Q: What does ML-RPBE give for the (101̄) surface of monoclinic lithium triniobate [C2/c, monoclinic]?
A: The adsorption energy of atomic hydrogen at the GGA-RPBE level is 0.43 eV.